Neural-network predictions.

1. amorphous Ga₂₇Ge₃₀Te₁₂O₃₁: an ML model of a learned potential mass density (ρ) 4.6 g/cm3
2. amorphous Ge₇Si₂₃Sb₂₁Se₄₉: an ML model of a learned potential mass density (ρ) 4.0 g/cm3
3. amorphous La53Si47 oxide: an ML model of a learned potential mass density (ρ) 4.7 g/cm3
4. amorphous Ga₆Ge₁₅Si₉Se₇₀: an ML model of a learned potential mass density (ρ) 3.8 g/cm3
5. amorphous Si₀.₈₂Ta₀.₁₈O₁.₀₆₇N₀.₆₈₂: an ML model of a learned potential mass density (ρ) 3.7 g/cm3
6. amorphous Ge₁₀As₂₁Sb₃₄Te₁₄Se₂₁: an ML model of a learned potential mass density (ρ) 5.4 g/cm3
7. amorphous Sb₁₂Te₅₄Se₅S₂₉: an ML model of a learned potential mass density (ρ) 5.0 g/cm3
8. amorphous Ga₂₇Ge₂₁Se₅₂: an ML model of a learned potential mass density (ρ) 4.6 g/cm3
9. amorphous Si₂₆As₁₈S₅₆: an ML model of a learned potential mass density (ρ) 2.1 g/cm3
10. amorphous 73.4SiO₂·10.8La₂O₃·8.9Y₂O₃·7Al₂O₃: an ML model of a learned potential mass density (ρ) 3.5 g/cm3
11. amorphous Ga₂₅Si₄₇S₂₈: an ML model of a learned potential mass density (ρ) 3.4 g/cm3
12. amorphous Se47Te53: an ML model of a learned potential mass density (ρ) 5.2 g/cm3
13. amorphous Si₀.₅₆Al₀.₃₇Y₀.₀₇O₁.₁₆₆N₀.₄₁: an ML model of a learned potential mass density (ρ) 2.9 g/cm3
14. amorphous As9Sb32Ga20Te29Se10: an ML model of a learned potential mass density (ρ) 5.6 g/cm3
15. amorphous Si87Al9Y4 oxide: an ML model of a learned potential mass density (ρ) 2.3 g/cm3
16. amorphous Si₂₂As₁₃Te₆₅: an ML model of a learned potential mass density (ρ) 4.7 g/cm3